Surrogate-model predictions

crystal & theory & work of interfacial separation [J/m²] \\
\hline
InGa$_{3}$N$_{4}$(010) [wurtzite (11-20)] on a CaPtF$_{6}$(01$\bar{1}$2) substrate & ML-estimated r²SCAN+rVV10 & 0.95 \\
NbSi$_{2}$(10$\bar{1}$0) on a Pd(110) substrate & ML-estimated r²SCAN+rVV10 & 5.12 \\